compound, symmetry, case, functional, remark, result
AlGaAs2(001) [zincblende (100)]/SeO2(100) interface, -, -, ML-r²SCAN+rVV10 with HSE06 band edges, -, valence band offset ΔE_v (positive if lower in the substrate) 3.83 eV
MgIr2/O-terminated diamond(001) contact, -, -, ML-r²SCAN, -, specific interface energy γ_i -1.82 J/m2
cubic CaO (calcia), #225, "F dopant on an O site, in the growth limit that most favours this defect", ML-r²SCAN with HSE06 band edges, further charges may be stable, defect formation energy at mid-gap -1.19 eV
Mo3Si on diamond(110), -, -, ML-r²SCAN, -, specific interface energy γ_i 4.15 J/m2
tetragonal Ag2MgSiSe4, #121, "Mg vacancy, in the growth limit that most favours this defect", ML-r²SCAN with HSE06 band edges, further charges may be stable, defect formation energy at mid-gap 0.45 eV
interface between Pt(001) and LiGaO2(010) (β-NaFeO2 structure), -, -, ML-r²SCAN+rVV10, this method failed a lab check, separation work 1.59 J/m2
ScW2V3Ga3C3, Cmc21, "neutral C vacancy, C-rich", ML-r²SCAN, -, ΔE_f 1.81 eV
LaTa3O9, P21/m, "(10-2) surface, from the bulk band edges", ML-HSE, -, IP 8.04 eV
rhombohedral Mg3Ti4N7, #146, -, ML-r²SCAN, -, electrical resistivity at 300 K 55 μΩ cm
NiTe2 contact to 1L-Bi2Se3, -, -, ML-r²SCAN+rVV10, -, work of separation without relaxation 0.29 J/m2
Cu2CdSiTe4(001)/ScSb(100) interface, -, -, ML-r²SCAN+rVV10, this method failed a lab check, ideal work of separation (W_sep) 0.68 J/m2
P-3m1 HfSe2(0001) on I4/mmm Ba2ZrO4(001), -, -, ML-r²SCAN+rVV10, this method failed a lab check, ideal work of separation (W_sep) 0.37 J/m2
orthorhombic ScHfC2N5, #63, -, ML-HSE, -, electronic contribution to the dielectric constant 5.07
amorphous Si40C29H23O8 at 1.943 g/cm³, -, -, ML-r²SCAN+rVV10, a learned potential made the glass, Young's modulus E 90 GPa
a-SiO2/a-HfO2 (oxide layer: 75% Sn + 25% P), -, -, ML-r²SCAN, a learned potential made the glass; this method failed a lab check; the HfO2 is largely crystalline, change in threshold voltage -0.159 V
GdRhO3, Pnma, "(101) surface, from the bulk band edges", ML-r²SCAN, -, IP 4.29 eV
Si0.75Sr0.14La0.11O0.847N0.639 glass, -, -, ML-r²SCAN with HSE06's shift, a learned potential made the glass; this method failed a lab check, estimated Tauc bandgap E_g 4.89 eV
Pb4TiO6, Cc, -, ML-r²SCAN, -, static dielectric constant 21.2
rhombohedral ZnGeTe2, #160, -, ML-HSE, -, estimated band-gap energy 1.25 eV
YIr2/InAlP2(001) contact, -, -, ML-r²SCAN with HSE06 band edges, this method failed a lab check, electron Schottky barrier 0.83 eV
triclinic Ni37Os2O40(100) slab, #2, from the bulk band edges, ML-r²SCAN+U, -, IP 4.01 eV
Os(10-10)/InGaZnO4(11-20) interface, -, -, ML-r²SCAN+rVV10, this method failed a lab check, ideal work of separation (W_sep) 2.08 J/m2
tetragonal Nd2AlO3N, #107, -, ML-r²SCAN, -, CBM effective mass 0.42 m_0
MgZn4SbN5, Cc, "(010) surface, from the bulk band edges", ML-HSE, -, IP 5.69 eV
tetragonal Sr2FeO2Br2, #139, absolute temperature 300 K, ML-r²SCAN+rVV10, -, κ_L (isotopically pure) 3.5 W/(m K)
amorphous Ge14Sb12Se74, -, -, ML-r²SCAN+D3, a learned potential made the glass, energy of formation (E_form) -0.10 eV per atom
Td-WTe2 contact to 1L-TiS3, -, -, ML-r²SCAN+rVV10 with HSE06 band edges, this method failed a lab check, electron Schottky barrier 0.33 eV
rhombohedral AlF3 (aluminum trifluoride), #167, "(01-12)-oriented surface, from the bulk band edges", ML-r²SCAN, -, IP 11.47 eV
V2FeGe, Ama2, -, ML-r²SCAN, -, electrical resistivity at 300 K 81 μΩ cm
MoRh3/α-Ga2O3(0001) contact, -, -, ML-r²SCAN with HSE06 band edges, this method failed a lab check, electron Schottky barrier 1.24 eV
Al0.3125Ga0.6875As0.75P0.25/Al0.75Ga0.25As0.375P0.625 interface on a (110) GaAs substrate, -, -, ML-HSE06 + SOC, this method failed a lab check, valence band offset ΔE_v (positive if lower in the second layer) 0.37 eV
trigonal Mo9HgBa8Te2, #164, -, ML-r²SCAN, -, estimated band-gap energy 0.00 eV